1. SrSc2(SeS3)4 (space group P-1): ML-HSE high-frequency relative permittivity 5.82
2. Sr2GeO4 (space group Fd-3m): ML-r²SCAN ε_elec from r2SCAN 3.39
3. Sr6Mg2Sn2Se3SO6 (space group P21): ML-HSE high-frequency relative permittivity 4.81
4. C6H8FeN4O3 (space group P-1): ML-r²SCAN ε_elec from r2SCAN 3.13
5. CrO (chromium(II) oxide) (space group P-31c): ML-r²SCAN ε_elec from r2SCAN 6.82
6. Ag3 Al2 Sc1 Se6 (space group C2): ML-r²SCAN and r²SCAN+rVV10 high-frequency relative permittivity 6.55
7. C6H14N8O2 (space group C2/c): ML-r²SCAN+U and PBEsol+U high-frequency relative permittivity 2.70
8. Al2Zn12Cd3Te18 (space group R-3): ML-r²SCAN ε_elec from r2SCAN 7.62
9. AlAsO4 (aluminum arsenate) (space group P-1): ML-HSE high-frequency relative permittivity 2.90
10. Ga6 Mg5 O14 (space group P212121): ML-r²SCAN high-frequency relative permittivity 3.42
11. La(OH)3 (lanthanum hydroxide) (space group P63/m): ML-HSE high-frequency relative permittivity 3.01
12. B12 H12 Np1 (space group P1): ML-HSE high-frequency relative permittivity 4.21
13. Mg2 Mo1 O7 Se3 (space group P21): ML-r²SCAN high-frequency relative permittivity 4.00
14. YMnO3 (yttrium manganite) (space group Pnma): ML-r²SCAN+U and HSE06 high-frequency relative permittivity 4.93
15. CoCrO4 (cobalt chromate) (space group Cmcm): ML-r²SCAN+U and HSE06 high-frequency relative permittivity 4.69
16. Ag1 Ba1 Cu1 F6 (space group C2): ML-HSE high-frequency relative permittivity 2.58